A fitted model's guesses for real and hypothetical materials (not simulated directly)

[ML-r2SCAN meta-GGA] CuSi7Ni10Rh14 (space group Cmcm): interband ε2 (0.5 eV) = 86
[ML-r2SCAN meta-GGA] Sr2Au3Ga4Sb (space group P-4m2): interband ε2 (0.5 eV) = 80
[ML-r2SCAN meta-GGA] Ba2MgAu3In4 (space group P-4m2): interband ε2 (0.5 eV) = 58
[ML-r2SCAN meta-GGA] Ta2Rh9Pd (space group P4/mmm): interband ε2 (0.5 eV) = 114
[ML-r2SCAN meta-GGA] Ca4Ga2Si5 (space group P2/m): interband ε2 (0.5 eV) = 32.8
[ML-r2SCAN meta-GGA] La2GdMgSi3Au4 (space group P-4m2): interband ε2 (0.5 eV) = 43.8
[ML-r2SCAN meta-GGA] Sc2Zr2Ni3 (space group C2/m): interband ε2 (0.5 eV) = 70
[ML-r2SCAN meta-GGA] LaCu2AlSb (space group Pm): interband ε2 (0.5 eV) = 35.0